Ag6PtF12 [R-3, #148]; ML-DFT (r2SCAN) (remark: without LO-TO splitting); highest optical phonon frequency at Γ 550 cm^-1
InCrF6 [C2]; ML-r2SCAN+U+rVV10 (remark: without LO-TO splitting); highest optical phonon frequency at Γ 634 cm^-1
PdReF6 [R-3, #148]; ML-r2SCAN+U (remark: without LO-TO splitting); highest optical phonon frequency at Γ 611 cm^-1
Mn3LaRhO6 [R-3c]; ML-DFT (r2SCAN) (remark: without LO-TO splitting); highest optical phonon frequency at Γ 601 cm^-1
Li2Nb3O3 [C2/m, #12]; ML-DFT (r2SCAN) (remark: without LO-TO splitting); highest optical phonon frequency at Γ 636 cm^-1
C2H6MnO6B2 [P-1]; ML-r2SCAN+rVV10 (remark: without LO-TO splitting); highest optical phonon frequency at Γ 3635 cm^-1
Ca3Sn [Pnma, #62]; ML-DFT (r2SCAN) (remark: without LO-TO splitting); highest optical phonon frequency at Γ 206 cm^-1
BaAg2O4 [I4_1/a, #88]; ML-DFT (r2SCAN) (remark: without LO-TO splitting); highest optical phonon frequency at Γ 596 cm^-1
AuMo3Te4S4 [P2/c, #13]; ML-r2SCAN+rVV10 (remark: without LO-TO splitting); highest optical phonon frequency at Γ 408 cm^-1
AlSi2 [Pna2_1, #33]; ML-DFT (r2SCAN) (remark: without LO-TO splitting); highest optical phonon frequency at Γ 474 cm^-1
Zn2I5Se [C2]; ML-r2SCANh (remark: without LO-TO splitting); highest optical phonon frequency at Γ 230 cm^-1
Sr3ZrO5 [I4cm, #108]; ML-DFT (r2SCAN) (remark: without LO-TO splitting); highest optical phonon frequency at Γ 717 cm^-1